Rough figures, taken from calculations and perturbed at random.

The value we adopt for the approximate hybrid DFT (HSE06) migration barrier for 3D diffusion of Be_i migration in diamond-cubic elemental silicon (doubly positive) (remark: The lowest form's or the saddle's largest moves, in the smaller cell and then in HSE06, add up to over 0.8 Å, so HSE06's value is less sure) is about 0.15 eV.
System: Al-vacancy-assisted migration of Al-site Mg in corundum aluminum(III) oxide (net charge -4) (remark: 1 of the search's elastic bands or relaxations gave no result, which could hide a lower path; The guest and the vacancy have formal charges of one sign, so they may repel, and be kept together only by the definition); functional: approximate DFT (r2SCAN); migration barrier within the (0 0 1) plane: about 1.85 eV.
What does approximate DFT (r2SCAN) give for the migration barrier for 3D diffusion of O-vacancy-assisted migration of O-site Cl in zircon-type ZrSiO4 (triply positive)? about 3.30 eV.
Going by approximate DFT (r2SCAN), the migration barrier for 3D diffusion for Re migration by the vacancy mechanism in Co (P63/mmc, hcp, on Co's site, paired with a vacancy of Co) should be 0.69 eV.
Checked the approximate DFT (r2SCAN) migration barrier for 3D diffusion for B-vacancy-assisted migration of B-site Be in zinc-blende boron nitride (net charge -4) (remark: The guest and the vacancy have formal charges of one sign, so they may repel, and be kept together only by the definition) and got 4.29 eV.
In the approximate hybrid DFT (HSE06) description of W_i migration in rhombohedral lithium metatantalate (net charge +6) (remark: In r2SCAN a form with the displaced host atom further from the guest, or the host further rearranged, lies up to 0.2 eV below the lowest compact form; In r2SCAN the search met a form with two or more host atoms on other elements' sites, 3.4 eV under the path's top; The lowest form's or the saddle's largest moves, in the smaller cell and then in HSE06, add up to over 0.8 Å, so HSE06's value is less sure), the migration barrier for 3D diffusion is about 4.42 eV.
What does approximate hybrid DFT (HSE06) give for the migration barrier for 3D diffusion of K migration by the interstitial mechanism in LaAlO3 (R-3c, rhombohedral, charge +1)? 1.28 eV.
Method: approximate DFT (r2SCAN); property: migration barrier for 3D diffusion; structure: Be migration by the interstitial mechanism in TiO2 (I41/amd, anatase, charge +2); value: about 1.39 eV.
The migration barrier for 3D diffusion that approximate hybrid DFT (HSE06) assigns to Mn_i migration in zinc-blende boron nitride (net charge 0, unpaired electrons: 1) (remark: If the spin changes on the way, to 3 unpaired electrons, the barrier in r2SCAN could be as low as 1.60 eV; If the spin changes on the way, to 3 unpaired electrons, the barrier in HSE06 could be as low as 1.38 eV) is 2.23 eV.
Next is C_i migration in rutile germanium(IV) oxide (net charge +4), where approximate DFT (r2SCAN) puts the energy barrier for migration along [0 0 1] at about 1.5 eV.
What does approximate hybrid DFT (HSE06) give for the energy barrier for migration along [0 0 1] of Sn-vacancy-assisted migration of Sn-site La in rutile tin(IV) oxide (net charge -5) (remark: The guest and the vacancy have formal charges of one sign, so they may repel, and be kept together only by the definition)? about 3.65 eV.
If approximate DFT (r2SCAN) is used for Mo-vacancy-assisted migration of Mo-site Ga in bcc molybdenum, the resulting migration barrier for 3D diffusion is about 1.7 eV.
For a system consisting of Be_i migration in θ-aluminum(III) oxide (doubly positive), the approximate DFT (r2SCAN) energy barrier for migration along [0 1 0] is 0.94 eV.
Based on approximate hybrid DFT (HSE06), the migration barrier for 3D diffusion for Mn migration by the interstitial mechanism in AlAs (F-43m, zinc-blende, charge +2, unpaired electrons: 5) is estimated at about 1.0 eV.
